hexagonal GaAs (gallium monoarsenide) (P6₃mc), (21-30) slab, from the bulk band edges; ML-r2SCAN; ionization energy 5.01 eV
(0 1 0) orthorhombic Ga₂SN₄ surface (Pnma), from the bulk band edges; ML-r²SCAN+U; ionization energy 6.31 eV
Sc4Sb2S9 (C2/c), (110) surface, from the bulk band edges; ML-HSE06; ionization energy 5.98 eV
(10-11) rhombohedral FeRh₃O₆ surface (R3), from the bulk band edges; ML-r²SCAN+U; ionization energy 5.74 eV
(10-12) trigonal BaY₂ZrTe₆ surface (P-31m), from the bulk band edges; ML-r²SCAN+rVV10; ionization energy 5.15 eV
(1 0 0) tetragonal K₃PtH₅ surface (P4/mbm), from the bulk band edges; ML-r²SCAN+rVV10; ionization energy 3.90 eV
(0 0 1) tetragonal Th₂P₂S surface (I4/mmm), from the bulk band edges; ML-r2SCAN; ionization energy 5.02 eV
(1 0 0) cubic Ba₂AlSbO₆ surface (Fm-3m), from the bulk band edges; ML-r2SCAN; ionization energy 4.30 eV
(10-14) rhombohedral Ba₂Zr₇O₁₆ surface (R-3), from the bulk band edges; ML-HSE06; ionization energy 6.95 eV
(0 1 1) triclinic CaGe₂O₅ surface (P-1), from the bulk band edges; ML-HSE06; ionization energy 7.86 eV
orthorhombic SrZnO₂ (strontium zincate) (Cmcm), (0 1 0) slab, from the bulk band edges; ML-HSE06; ionization energy 5.85 eV
(0 0 1) monoclinic CdGa₂Sn₃O₈ surface (C2/m), from the bulk band edges; ML-r2SCAN; ionization energy 5.05 eV
MnF2 (Pca21), (103) surface, from the bulk band edges; ML-r²SCAN+U+rVV10; ionization energy 6.53 eV
monoclinic NbF₄ (niobium(IV) fluoride) (P2₁/c), (1 1 1) slab, from the bulk band edges; ML-r²SCAN+U+rVV10; ionization energy 6.42 eV
LiZn2GaSe4 (I-42m), (101) surface, from the bulk band edges; ML-HSE06; ionization energy 6.33 eV
LiTb2RuO6 (P21/c), (001) surface, from the bulk band edges; ML-r²SCAN+U (remark: 4f levels left out); ionization energy 4.40 eV
orthorhombic MnSiN₂ (manganese silicon nitride) (Pna2₁), (0 1 0) slab, from the bulk band edges; ML-r2SCAN; ionization energy 4.93 eV
(0 0 1) tetragonal TbBi₂O₄Br surface (P4/mmm), from the bulk band edges; ML-r2SCAN (remark: 4f levels left out); ionization energy 7.00 eV
(1 0 0) defect chalcopyrite manganese gallium sulfide surface, from the bulk band edges; ML-HSE06; ionization energy 7.71 eV
(1 0 0) cubic Ni₃As₄O₆F₆ surface (I-43m), from the bulk band edges; ML-r²SCAN+U; ionization energy 7.58 eV
Ca2NiMoO6 (C2/m), (001) surface, from the bulk band edges; ML-HSE06; ionization energy 5.55 eV
(1 1 2) orthorhombic Tl₂SrNpF₈ surface (Pmmm), from the bulk band edges; ML-HSE06; ionization energy 7.08 eV
NiSbO(PO4) (P1), (100) surface, from the bulk band edges; ML-r²SCAN+U; ionization energy 6.46 eV
(21-30) hexagonal Nb₂Fe₂CuF₁₃ surface (P6₃/m), from the bulk band edges; ML-HSE06; ionization energy 5.68 eV
(1 0 2) tetragonal ZnBeGe₂N₄ surface (I-4), from the bulk band edges; ML-r2SCAN; ionization energy 6.30 eV
(1 1 1) cubic Ba₂SnTeO₆ surface (Fm-3m), from the bulk band edges; ML-r²SCAN+U; ionization energy 3.76 eV
(11-20) rhombohedral AgAuO₂ surface (R-3m), from the bulk band edges; ML-r²SCAN+U; ionization energy 5.63 eV
CsLaF4 (Pnma), (001) surface, from the bulk band edges; ML-HSE06; ionization energy 7.95 eV
(2 0 -1) monoclinic Al₄GeO₈ surface (C2/m), from the bulk band edges; ML-r2SCAN; ionization energy 9.55 eV
(2 1 0) cubic TbNiSb surface (F-43m), from the bulk band edges; ML-HSE06 (remark: 4f levels left out); ionization energy 3.71 eV
(1 0 -3) monoclinic K₅Rb₆Li₃Cl₁₄ surface (P2₁), from the bulk band edges; ML-HSE06; ionization energy 6.81 eV
Al2TiO5 (Cmcm), (001) surface, from the bulk band edges; ML-HSE06; ionization energy 7.46 eV